{"compound": "Ge18H18I2O", "space_group": "P-1", "method": "ML-hybrid DFT (HSE06)", "predicted band gap [eV]": 2.3}
{"compound": "PtSi(011) (MnP type) covered by Bi(0001)", "method": "ML-r2SCAN+rVV10", "remark": "this method failed a lab check", "interfacial cleavage energy [J/m^2]": 0.9}
{"compound": "trigonal Na2Ac3Y3Co4O18", "space_group": "#150", "method": "ML-r2SCAN+U", "formation energy [eV atom⁻¹]": -2.5}
{"compound": "tetragonal Co7Pd9", "space_group": "#139", "system": "(111) surface plane", "method": "ML-DFT (r2SCAN)", "work function [eV]": 4.6}
{"compound": "KNb0.25Ta0.75O3/BiAlO3 heterojunction (substrate: NdScO3(001))", "method": "an ML model of a dielectric-dependent hybrid + SOC", "remark": "this method failed a lab check", "conduction band offset of BiAlO3 with respect to KTa0.75Nb0.25O3 [eV]": -0.2}
{"compound": "orthorhombic Ba2VN3", "space_group": "#64", "system": "Mo_V center", "method": "ML-hybrid DFT (HSE06)", "remark": "further charges may be stable", "acceptor level (0/1−) above Ev [eV]": 2.7}
{"compound": "PdSe2", "space_group": "P63mc", "method": "ML-r2SCAN+rVV10", "remark": "without LO-TO splitting", "highest phonon wavenumber at q = 0 (without LO–TO splitting) [cm⁻¹]": 255}
{"compound": "K2Se(111)/PbSe(100) heterojunction", "method": "ML-r2SCAN+rVV10 with HSE06 band edges", "valence band offset of K2Se with respect to PbSe [eV]": -1.0}
{"compound": "SrSnO3/SrHfO3 heterojunction (substrate: SrTiO3(001))", "method": "an ML model of a dielectric-dependent hybrid + SOC", "remark": "this method failed a lab check", "valence band offset of SrSnO3 with respect to SrHfO3 [eV]": -0.3}
{"compound": "CoSi2(111)/WS2 monolayer junction", "method": "ML-r2SCAN+rVV10", "work of separation without relaxation [J/m^2]": 0.4}
{"compound": "amorphous SiO2/HfO2 with a mixed-oxide dipole layer (75% Ge, 25% Pb)", "method": "ML-DFT (r2SCAN)", "remark": "a learned potential made the glass; this method failed a lab check; the HfO2 is largely crystalline", "threshold voltage shift ΔVth [V]": -0.41}
{"compound": "Mo3Ga on SiGe(110)", "method": "ML-r2SCAN with HSE06 band edges", "remark": "this method failed a lab check", "n-type barrier height [eV]": 0.6}
{"compound": "22Ga2O3-31.7WO3-24.4SiO2-22GeO2 glass (mol%)", "method": "ML-r2SCAN+rVV10", "remark": "a learned potential made the glass", "mass density ρm [g/cm3]": 4.3}
{"compound": "triclinic C5H5CoN5O3", "space_group": "#2", "system": "(010) surface plane, from the bulk band edges", "method": "ML-r2SCAN+rVV10", "valence band maximum below the vacuum level [eV]": 5.6}
{"compound": "BiScS3", "space_group": "P21/m", "system": "at 300 K", "method": "ML-r2SCAN+rVV10", "lattice thermal conductivity κl in the absence of isotopic disorder [W/mK]": 3.1}
{"compound": "monoclinic Cr2Co3IrRh", "space_group": "#12", "method": "ML-DFT (r2SCAN)", "predicted band gap [eV]": 0.0}
{"compound": "orthorhombic K2Mg3H8", "space_group": "#65", "method": "ML-DFT (r2SCAN)", "formation energy [eV atom⁻¹]": -0.3}
{"compound": "In0.0625Al0.5625Ga0.375N/AlN heterojunction (substrate: GaN(0001))", "method": "ML-HSE06 + SOC", "remark": "this method failed a lab check", "valence band offset of In0.0625Al0.5625Ga0.375N with respect to AlN [eV]": 0.2}
{"compound": "RbBa4Zn6Ga9", "space_group": "Fmmm", "method": "ML-DFT (PBEsol)", "bulk modulus K [GPa]": 40}
{"compound": "tetragonal CaYNi4Ag4", "space_group": "#139", "method": "ML-DFT (r2SCAN)", "remark": "without LO-TO splitting", "highest phonon wavenumber at q = 0 (without LO–TO splitting) [cm⁻¹]": 264}
{"compound": "Ti3Pd–HfO2 interface", "method": "ML-DFT (r2SCAN)", "remark": "a learned potential made the glass", "ideal work of separation with unrelaxed surfaces [J/m^2]": 3.7}
{"compound": "Ba5Sb2O2", "space_group": "C2/m", "method": "ML-DFT (r2SCAN)", "me* [m0]": 0.9}
{"compound": "HfN(110) (rock salt type) covered by Al(001)", "method": "ML-r2SCAN+rVV10", "remark": "this method failed a lab check", "interfacial cleavage energy [J/m^2]": 2.9}
{"compound": "Pb0.5Sr0.5SnO3/La0.5Y0.5Al0.25Sc0.75O3 heterojunction (substrate: LaScO3(001))", "method": "an ML model of a dielectric-dependent hybrid + SOC", "remark": "this method failed a lab check", "conduction band offset of La0.5Y0.5Al0.25Sc0.75O3 with respect to Sr0.5Pb0.5SnO3 [eV]": 2.5}
{"compound": "monoclinic Bi2FeScO6", "space_group": "#7", "system": "(010) surface plane", "method": "an ML model of the study of adsorption in HSE06+D4 (starting from r2SCAN's structures)", "E_ads(H) from HSE06+D4 [eV]": -0.7}
{"compound": "Hf2Ga3 on Si(111), with segregated W", "method": "ML-DFT (r2SCAN)", "interfacial energy σ [J/m^2]": 0.8}
{"compound": "Al2Si3Te3", "space_group": "R-3", "system": "(0001) surface", "method": "ML-r2SCAN+rVV10", "valence band maximum below the vacuum level [eV]": 4.8}
{"compound": "monoclinic CaLa2In2Ni3Ag", "space_group": "#8", "method": "ML-DFT (r2SCAN)", "predicted band gap [eV]": 0.0}
{"compound": "Cd0.25Zn0.75O/In0.3125Ga0.6875N on GaN(10−10)", "method": "ML-HSE06 + SOC", "remark": "this method failed a lab check", "valence band offset of Cd0.25Zn0.75O with respect to In0.3125Ga0.6875N [eV]": -0.1}
{"compound": "SrAlV2O6", "space_group": "Fm-3m", "system": "(110) surface", "method": "ML-DFT (r2SCAN)", "work function [eV]": 4.2}
{"compound": "trigonal Cs2Ti12NbC8O10", "space_group": "#164", "method": "ML-DFT (r2SCAN)", "predicted band gap [eV]": 0.0}
{"compound": "Ge26Se60Nb14 glass", "method": "ML-r2SCAN with HSE06's shift", "remark": "a learned potential made the glass; this method failed a lab check", "predicted Tauc gap energy ET [eV]": 1.5}